Output of a DFT surrogate (not first-principles results).

Q: What does ML-r2SCAN give for monoclinic RbPaCl5 (C2/c)?
A: The bulk elastic modulus is 15.8 GPa.

Q: What does ML-r2SCAN give for rhombohedral Ni3Be2Si2 (R3m)?
A: The formation energy is -0.46 eV per atom.

Task: estimate the ML-HSE06 with spin–orbit coupling result for the In0.3125Ga0.6875As0.25Sb0.75/In0.5Ga0.5P heterojunction on GaAs(110) (remark: this method failed a lab check).
Answer: valence band offset (In0.3125Ga0.6875As0.25Sb0.75 relative to In0.5Ga0.5P) 1.52 eV

Task: estimate the ML-r2SCAN result for orthorhombic Ca2IrZn3 (Fmmm).
Answer: Drude plasma frequency 4.43 eV

Q: What does ML-r²SCAN+rVV10 give for hexagonal NaAgBiCl5 (P-6)?
A: The effective mass of a hole (m*h) is 4.5 mₑ.

Task: estimate the ML-HSE06 with spin–orbit coupling result for the AlAs0.9375P0.0625/GaAs0.875P0.125 heterojunction on AlAs0.6875P0.3125(001) (remark: this method failed a lab check).
Answer: conduction band offset (GaAs0.875P0.125 relative to AlAs0.9375P0.0625) 0.12 eV

Q: What does ML-r²SCAN+rVV10 give for monoclinic Nb4Sn3PbF24 (P21/c)?
A: The effective mass of a hole (m*h) is 8.6 mₑ.

Task: estimate the ML-DD-r²SCANH with spin-orbit coupling result for monoclinic ZnC5PO3BH6Cl2 (P21/c).
Answer: estimated VBM–CBM gap 7.59 eV

Q: What does ML-r²SCAN with HSE06 band edges give for a S-on-P antisite defect (S_P) in rhombohedral ZnGa4P4S (R3m) (remark: further charges may be stable)?
A: The donor level (+/0) above Ev is 2.38 eV.

Task: estimate the ML-r²SCAN+rVV10 result for tetragonal Sr2CuO2Br2 (I4/mmm).
Answer: G-modulus 32.5 GPa

Q: What does ML-r²SCAN+rVV10 with HSE06 band edges give for hexagonal GaN(11-20) with a MnGa(001) overlayer (remark: this method failed a lab check)?
A: The electron barrier height is 1.13 eV.

Q: What does ML-r2SCAN give for amorphous Co47Ni33Fe20 (remark: a learned potential made the glass)?
A: The density ρ is 8.65 g/cm³.

Q: What does ML-r²SCAN with HSE06 band edges give for Ta on Cs's site in Cs3TaSb8 (C2) (in the growth that favours it most) (remark: further charges may be stable)?
A: The defect formation enthalpy with the Fermi energy at midgap is 3.47 eV.

Q: What does ML-r²SCAN+rVV10 give for the tetragonal Cd2SeS (110) surface (I-42d)?
A: The surface energy σ is 0.53 J m-2.

Q: What does ML-r²SCAN+rVV10 give for CoAl(100) on RuAl2(101) (remark: this method failed a lab check)?
A: The interfacial work of separation is 5.15 J m-2.

Task: estimate the ML-r2SCAN result for Sr7Ba25O32 (R-3m).
Answer: G-modulus 38.8 GPa